Estimates for ideal, clean interfaces

A15 W(110) deposited on monoclinic Nb$_{2}$Se$_{3}$(10$\bar{1}$)
functional: surrogate r²SCAN+rVV10
work of separation: 2.13 J/m²

body-centered cubic Nb(110) deposited on face-centered cubic Pt(110)
functional: surrogate r²SCAN+rVV10
work of separation: 5.57 J/m²

P6/mmm LaZn5(10-10) on I41/amd Mo2N(001)
functional: surrogate r²SCAN+rVV10
work of separation: 2.49 J/m²

Pm-3m Pd3Sn(111) on P-3m1 SrMg2Bi2(0001)
functional: surrogate r²SCAN+rVV10
remark: this method failed a lab check: work of separation
work of separation: 1.43 J/m²

hexagonal Sr(0001) deposited on hexagonal BaAgSb(0001)
functional: surrogate r²SCAN+rVV10
remark: this method failed a lab check: work of separation
work of separation: 0.8 J/m²

cubic TiN(100) deposited on orthorhombic InBr(010)
functional: surrogate r²SCAN+rVV10
remark: this method failed a lab check: work of separation
work of separation: 0.52 J/m²

cubic CoCr$_{2}$O$_{4}$(100) deposited on cubic AgBr(100)
functional: surrogate r²SCAN+rVV10
work of separation: 0.84 J/m²

cubic MgAu(110) deposited on orthorhombic BeSiN$_{2}$(010)
functional: surrogate r²SCAN+rVV10
remark: this method failed a lab check: work of separation
work of separation: 1.64 J/m²

cubic KMgF$_{3}$(100) deposited on tetragonal SrHCl(001)
functional: surrogate r²SCAN+rVV10
work of separation: 0.54 J/m²

face-centered cubic Au(111) deposited on cubic YB$_{6}$(111)
functional: surrogate r²SCAN+rVV10
work of separation: 1.94 J/m²

orthorhombic NiGe(001) deposited on L12 ScRh$_{3}$(110)
functional: surrogate r²SCAN+rVV10
work of separation: 4.06 J/m²

F-43m NiMnSb(100) on Pnma IrSi(101)
functional: surrogate r²SCAN+rVV10
work of separation: 3.09 J/m²

AgMg(110) on La2O3(0001) (A-type sesquioxide structure)
functional: surrogate r²SCAN+rVV10
remark: this method failed a lab check: a work of adhesion's change between two substrates
work of separation: 1.01 J/m²

Pnnm Zr2Se(100) on P63/mmc CaIn2P2(0001)
functional: surrogate r²SCAN+rVV10
remark: this method failed a lab check: work of separation
work of separation: 1.55 J/m²

Ti-ended 312 MAX-structured Ti$_{3}$AlC$_{2}$(0001) with a Pb(001) overlayer
functional: surrogate r²SCAN+rVV10
remark: this method has passed no lab check, and failed one on pairs that react
work of separation: 2.47 J/m²

P42/mnm MgF2(100) on P-4m2 CdZnTe2(100) [zincblende (110)]
functional: surrogate r²SCAN+rVV10
work of separation: 0.23 J/m²